Estimates, from a fitted model

Columns: ML-estimated volume per atom [Å³]; ML-estimated incompressibility [GPa]; ML-estimated thermal conductivity [W/(m K)]; ML-estimated rigidity modulus [GPa]
Dy2MnN3 is 12.79 168 4.91 99
YPt5 is 17.64 200 29.0 87
NaMn3K6Se8O24 is 15.61 39.3 1.37 19.4
NaOS2 is 20.3 16.7 2.08 9.7
NdP2IO9 is 13.93 59 1.53 31.6
CrBiTe6H4NO6 is 18.34 25.7 1.09 13.0
Sb17H17Te2 is 21.0 17.9 2.06 9.6
K5ZrC8N8 is 20.2 16.0 1.69 6.7
Cu3TcBi3Mo3O20 is 13.51 62 1.45 28.7
PtSb1.92In0.08 is 22.6 135 4.24 56
Ba3Er2(PO4)4 is 13.92 78 1.70 39.2
IKO6Sb4 is 20.4 28.4 1.69 17.1
Ba2Ti8Ni5O22F2 is 11.14 150 2.13 77
Ga3FeGeBO9 is 11.24 153 3.18 56
Ca3TbRhO6 is 12.84 134 1.95 67
NdBe13 is 9.87 113 45.6 120
MgGe7N10 is 12.29 168 17.2 93
ZnSiAg2Se4 is 23.7 55 0.426 17.4
K1.5Rb0.5MnH4S2O10 is 12.18 32.2 1.20 16.9
Pb0.552Cd0.2457Ba0.0273Sr0.175F2 is 15.90 64 0.68 24.9
Li1.02Pd0.98AuBi is 17.64 84 21.7 17.7
K2Mn3H10S3O18 is 10.94 35.8 1.32 18.2
Sr20H19F is 23.0 26.8 26.1 15.8
Tl2TcF6 is 16.36 30.2 0.83 11.6